Estimated by a model fitted to DFT

When SrTiO3(110) [Pm-3m] on LiO(11-20) [P63/mmc] is calculated with surrogate r2SCAN+rVV10, the work of separation W_sep is 1.9 J/m2.
We ran surrogate r2SCAN+rVV10 on GeS(100) [Pnma] on BaMg2P2(0001) [P-3m1] and found that its work of separation W_sep is 0.6 J/m2.